Estimated by a model fitted to DFT

- AgMg(110) on a Ti-terminated Ti3SiC2(0001) substrate: ML-predicted r²SCAN+rVV10 (remark: this method has passed no lab check, and failed one on pairs that react) separation work 3.04 J/m2
- Pm-3m YPd3(100)/F-43m ZnSe(100) interface: ML-predicted r²SCAN+rVV10 (remark: this method failed a lab check: work of separation) ideal work of separation (W_sep) 1.66 J/m2